Wherever a method is named below, the value is a machine-learned estimate of what it would give, not a calculation or measurement. Some random noise has been added.

Turning to a single Ge vacancy with an extra Li atom between lattice sites as its nearest neighbour in SiGe (F-43m), the ML-predicted HSE06 association energy (energy released on pairing, with all species neutral) amounts to 1.2 eV.
With ML-predicted HSE06, the binding energy (energy released when two neutral defects form a neutral pair) for the 1NN complex of one Na atom in place of a host Si atom with substitutional Ni on the Ge site in SiGe is about 1.50 eV.
Within ML-predicted HSE06, the pairwise binding energy for the 1NN complex of substitutional Ge with S on the Si sublattice in Si (Fd-3m) (remark: all defects neutral) comes to 0.57 eV.
Modelling Nb at a site normally held by Ge and a substitutional Nb atom in adjacent positions in the Ge (Fd-3m) lattice with ML-predicted HSE06, one finds that the pair binding energy (energy of the isolated neutral defects minus that of the neutral pair) is 0.9 eV.
As for the product of a single Hf interstitial falling into the V_O defect in BeO (P63mc) (remark: all defects neutral), the pair binding energy with ML-predicted HSE06 comes out at 1.9 eV.
The predicted binding energy (neutral pair relative to its separate neutral parts, positive if bound) for Ti substituting for Mo in the first coordination shell of a single Li adatom in monolayer MoS2, using ML-predicted HSE06, is 2.1 eV.
ML-predicted r2SCAN | the Ag_i defect at the interface between Cr and Ge(111) (remark: an idealized interface) | interfacial segregation energy (energy at the preferred interface site, taking the semiconductor interior as zero) | -0.9 eV
In the case of one Nb atom in an interstitial position at the Hf2Cu/Si(110) interface (remark: an idealized interface), the interface segregation energy from ML-predicted r2SCAN is -1.9 eV.
For a system consisting of CoAl(110) on Co-ended CoSi(111) (FeSi structure) with 4.5 O atoms per square nanometre trapped beneath the film (remark: this method has passed no lab check, and failed one on pairs that react), the ML-predicted r2SCAN+rVV10 work of separation is 2.0 J/m².
If you need the association energy (energy released on pairing, with all species neutral) for interstitial W and Te substituting for O on neighbouring sites in α-Al2O3, ML-predicted HSE06 gives 0.59 eV.
For the binding energy of the added interstitial for an extra Pd atom between lattice sites trapped by a complex of one vacancy and three Sn on adjoining lattice sites in silicon (remark: all defects neutral), the ML-predicted HSE06 value is 2.27 eV.
As for Mg on the Ge sublattice at the Ca5Si3/Ge(111) interface (remark: an idealized interface), the dopant segregation energy with ML-predicted r2SCAN comes out at about -0.74 eV.
